Calculated results with some random noise added

At the approximate DFT-HSE06 level, S-site N paired with S-site O in 2H-MoS₂ (remark: N_S–O_S(0) has its parts in two layers) shows a binding energy (positive means attraction) for Fermi level at the valence band maximum of 0.01 eV.